Machine-learning estimates, not calculations

With surrogate r2SCAN+rVV10, we obtain for P63/mmc Co(10-11) on P6422 TaSi2(10-10) a work of separation of 4.14 J/m².
Calculations on the Mo2N(001) (I41/amd)/Bi2Se3(0001) (R-3m) interface with surrogate r2SCAN+rVV10 (remark: this method failed a lab check: work of separation) yield a work of separation of 1.36 J/m².
Calculations on the CuSe2(010) (Pnnm)/RuAl(110) (Pm-3m) interface with surrogate r2SCAN+rVV10 yield a work of separation of 2.24 J/m².
Calculations on the BaAg2(011) (Imma)/TiSi2(010) (Cmcm) interface with surrogate r2SCAN+rVV10 yield a work of separation of 1.55 J/m².
Calculations on the TiGe2(001) (Fddd)/Ba3As2O8(0001) (R-3m) interface with surrogate r2SCAN+rVV10 (remark: this method failed a lab check: work of separation) yield a work of separation of 0.48 J/m².
Calculations on I4/mmm MoSi2(001) on P63/mmc Zn(0001) with surrogate r2SCAN+rVV10 yield a work of separation of 1.81 J/m².
Calculations on the FeAl6(100) (Cmcm)/VTc(100) (Pm-3m) interface with surrogate r2SCAN+rVV10 yield a work of separation of 5.12 J/m².
Calculations on Co(0001)/LaAlO3(11−20) (rhombohedral perovskite structure) with surrogate r2SCAN+rVV10 (remark: this method failed a lab check: a work of adhesion's change between two substrates) yield a work of separation of 1.36 J/m².